PtCoO2 on top of ZnS(001) by ML-r²SCAN → specific interfacial energy -0.98 J/m^2
AgPt3 in Im-3, #204 by ML-r²SCAN (remark: without LO-TO splitting) → maximum zone-center phonon frequency (no LO-TO splitting) 197 cm^-1
CuAu(101) on LiYF4(101) (scheelite structure) by ML-r²SCAN+rVV10 with HSE06 band edges → n-type Schottky barrier 4.54 eV
Pa2HfO7 in P-62m, #189 by ML-r²SCAN → estimated band gap 2.87 eV